CaxPb1−xHfO3 (x = 0.5)/SrxPb1−xSnO3 (x = 0.5) heterostructure, strained to PbSnO3 (001); an ML model of a dielectric-dependent hybrid + SOC (remark: this method failed a lab check); VBO (Ca0.5Pb0.5HfO3 relative to Sr0.5Pb0.5SnO3) 0.55 eV
LaLuO3/BaZrO3 heterostructure, strained to LaScO3 (001); an ML model of a dielectric-dependent hybrid + SOC (remark: this method failed a lab check); VBO (LaLuO3 relative to BaZrO3) 0.81 eV
BaTiO3/LaxBi1−xScO3 (x = 0.5) heterostructure, strained to LaScO3 (001); an ML model of a dielectric-dependent hybrid + SOC (remark: this method failed a lab check); VBO (BaTiO3 relative to La0.5Bi0.5ScO3) -0.50 eV
AgNbO3/KNbxSb1−xO3 (x = 0.25) heterostructure, strained to PbTiO3 (001); an ML model of a dielectric-dependent hybrid + SOC (remark: this method failed a lab check); VBO (AgNbO3 relative to KNb0.25Sb0.75O3) 1.23 eV
β-(AlxGa1−x)2O3 (x = 0.75)/β-Al0.25In0.25Ga1.5O3 heterostructure, strained to β-Ga2O3 (001); an ML model of a dielectric-dependent hybrid + SOC (remark: this method failed a lab check); VBO (β-Al1.5Ga0.5O3 relative to β-Al0.25In0.25Ga1.5O3) -0.28 eV
KTaxSb1−xO3 (x = 0.5)/BaxPb1−xGeO3 (x = 0.5) heterostructure, strained to SrTiO3 (001); an ML model of a dielectric-dependent hybrid + SOC (remark: this method failed a lab check); VBO (KTa0.5Sb0.5O3 relative to Ba0.5Pb0.5GeO3) -1.24 eV
BaxSr1−xZrO3 (x = 0.5)/BaxPb1−xTiO3 (x = 0.5) heterostructure, strained to PrScO3 (001); an ML model of a dielectric-dependent hybrid + SOC (remark: this method failed a lab check); VBO (Ba0.5Sr0.5ZrO3 relative to Ba0.5Pb0.5TiO3) -1.29 eV
BaxSr1−xHfO3 (x = 0.5)/BaxSr1−xTiO3 (x = 0.5) heterostructure, strained to LaGa0.25Sc0.75O3 (001); an ML model of a dielectric-dependent hybrid + SOC (remark: this method failed a lab check); VBO (Ba0.5Sr0.5HfO3 relative to Ba0.5Sr0.5TiO3) -0.80 eV
CaZrO3/CaHfO3 on SrTiO3(001); an ML model of a dielectric-dependent hybrid + SOC (remark: this method failed a lab check); VBO (CaZrO3 relative to CaHfO3) -0.05 eV
SrTiO3/SrZrxTi1−xO3 (x = 0.25) heterostructure, strained to YInO3 (001); an ML model of a dielectric-dependent hybrid + SOC (remark: this method failed a lab check); VBO (SrTiO3 relative to SrZr0.25Ti0.75O3) 0.30 eV
Sr0.5Ca0.5TiO3/PbTiO3 on LaAl0.5Ga0.5O3(001); an ML model of a dielectric-dependent hybrid + SOC (remark: this method failed a lab check); VBO (Sr0.5Ca0.5TiO3 relative to PbTiO3) -1.22 eV
KNbO3/NaTaO3 heterostructure, strained to Ba0.5Pb0.5TiO3 (001); an ML model of a dielectric-dependent hybrid + SOC (remark: this method failed a lab check); VBO (KNbO3 relative to NaTaO3) 0.23 eV
BiScxIn1−xO3 (x = 0.5)/KTaxNb1−xO3 (x = 0.5) heterostructure, strained to KTaO3 (001); an ML model of a dielectric-dependent hybrid + SOC (remark: this method failed a lab check); VBO (BiSc0.5In0.5O3 relative to KTa0.5Nb0.5O3) 0.80 eV
β-Al0.5In0.25Ga1.25O3/β-Al1.25In0.5Ga0.25O3 on β-Al0.25In0.5Ga1.25O3(−201); an ML model of a dielectric-dependent hybrid + SOC (remark: this method failed a lab check); VBO (β-Al0.5In0.25Ga1.25O3 relative to β-Al1.25In0.5Ga0.25O3) 0.17 eV
PbTiO3/LaAlxSc1−xO3 (x = 0.25) heterostructure, strained to LSAT (001); an ML model of a dielectric-dependent hybrid + SOC (remark: this method failed a lab check); VBO (PbTiO3 relative to LaAl0.25Sc0.75O3) 1.15 eV
LaGa0.75Sc0.25O3/La0.5Bi0.5GaO3 on PrScO3(001); an ML model of a dielectric-dependent hybrid + SOC (remark: this method failed a lab check); VBO (LaGa0.75Sc0.25O3 relative to La0.5Bi0.5GaO3) -0.64 eV